Estimates, from a fitted model

# ML-estimated room-temperature thermal conductivity [W/mK]; ML-estimated atomic volume [Å³]; ML-estimated bulk modulus [gigapascals]; ML-estimated elastic modulus [GPa]
HBSeO 3.49 15.6 14.2 21
Zn₉Si₃As₁₀ 2.75 21 70 100
phosphorus(V) chloride 1.23 28 7.5 11
RuSe 9.7 16.7 143 140
Cs₀.₈₅Rb₀.₁₅InS₂ 0.94 32 23.3 28
Hf₀.₀₆Ti₀.₉₄CrP 6.9 13.1 182 310
Sr₀.₆Ca₂.₇₅Pr₀.₆₆Bi₃ (space group I4̄3d, cubic) 0.81 33 38.6 56
Ge₀.₈₂O₂Si₀.₁₈ 6.3 12.8 59 90
CdSnSb₁.₈₈Si₀.₁₂ 1.76 33 50.0 50
Ag₀.₉₆Tl₀.₀₄Br (space group Fm3̄m, cubic) 0.58 25 37.7 24
Ag₃SiNi₇ (space group P2₁/m, monoclinic) 37.3 12.6 156 160
Zn₀.₉₃Be₀.₀₇Se 6.4 22 67 79
Zr1.02Si0.1Sb0.9Ir0.98 6.0 20 164 190
La₀.₈₄Lu₀.₁₆As 1.86 28 81 100
Sm3Al5O12 8.3 11.1 181 260
Zr₀.₆Ti₀.₄SbCo 12.1 18.0 132 200